Estimated by a model fitted to DFT

According to ML-predicted r2SCAN+rVV10, I4/mmm TaNi2(112) on P63mc GaN(10-10) (remark: this method failed a lab check: work of separation) has a work of separation of 2.88 J/m².

According to ML-predicted r2SCAN+rVV10, Ta(110) (Im-3m) deposited on NbAu2(10-11) (P6/mmm) has a work of separation of 4.73 J/m².

According to ML-predicted r2SCAN+rVV10, Ga(001) (Cmce) deposited on GeSe(001) (Pnma) (remark: this method failed a lab check: work of separation) has a work of separation of 0.57 J/m².

According to ML-predicted r2SCAN+rVV10, ZnSiO3(100) (C2/c) deposited on BeO(10-10) (P63mc) has a work of separation of 1.21 J/m².